At the ML-r2SCAN+rVV10 with HSE06 band edges level, 1L-HfSe2 contacted by IrTe2 (remark: this method failed a lab check) shows a φ_Bn of 0.3 eV.
According to ML-r2SCAN+rVV10 with HSE06 band edges, 1L-WSe2 contacted by Td-MoTe2 (remark: this method failed a lab check) has a φ_Bn of 1.2 eV.
According to ML-r2SCAN+rVV10 with HSE06 band edges, 1L-Sb2Te3 contacted by RuAl (110) (remark: this method failed a lab check) has a φ_Bn of -0.1 eV.
At the ML-r2SCAN+rVV10 with HSE06 band edges level, monolayer Bi2Te3 on RhTe2 (remark: this method failed a lab check) shows a φ_Bn of -0.2 eV.
According to ML-r2SCAN+rVV10 with HSE06 band edges, monolayer GeSe on Ti(10-11) (remark: this method failed a lab check) has a φ_Bn of 1.0 eV.
According to ML-r2SCAN+rVV10 with HSE06 band edges, 1L-MoSSe (S side down) contacted by NbS2 (remark: this method failed a lab check) has a φ_Bn of 1.5 eV.
At the ML-r2SCAN+rVV10 with HSE06 band edges level, 1L-SnS contacted by Cu (110) (remark: this method failed a lab check) shows a φ_Bn of 0.7 eV.
At the ML-r2SCAN+rVV10 with HSE06 band edges level, 1L-PtTe2 contacted by NiTe2 (remark: this method failed a lab check) shows a φ_Bn of 0.6 eV.